# Predictions of a model fitted to DFT for possibly hypothetical materials (not first-principles results)

ML-r2SCAN predicts that Mg2NiSbPd6Pt6 [P-31c] has an absorptive part ε$_{2}$ of the interband dielectric function averaged from 800 to 2500 nm of 55.0. ML-r2SCAN predicts that NaCuPaS4 [P21/m] has a v$_{F}$,rms of 6.15 ×10⁵ m/s.